# Values estimated by a neural network for real and hypothetical materials (not simulated directly)

When Ba₂ErBO₆ (Fm3̄m) is calculated with ML-hybrid DFT (HSE06), the electronic permittivity is 3.91.
We ran ML-DFT (r2SCAN) on In₃SbS₆ (P2₁/m) and found that its electronic permittivity by r2SCAN is 8.1.
When LiNdSe₂ (R3̄m) is calculated with ML-hybrid DFT (HSE06), the electronic permittivity is 6.11.
When Sr₃Zr₂O₇ (I4/mmm) is calculated with ML-DFT (r2SCAN), the electronic permittivity is 3.99.
When Ga₂₄Sb₃As₇P₁₄ (P1̄) is calculated with ML-DFT (r2SCAN), the electronic permittivity by r2SCAN is 11.3.
When Tl₂SeF₄ (Fddd) is calculated with ML-DFT (r2SCAN), the electronic permittivity by r2SCAN is 3.53.
When Li2ZnSi2S6 (Cc) is calculated with ML-hybrid DFT (HSE06), the electronic permittivity is 4.33.
When Mg₂(C₃O₃N₃)(OCN) (P1̄) is calculated with ML-DFT (r2SCAN), the electronic permittivity is 3.00.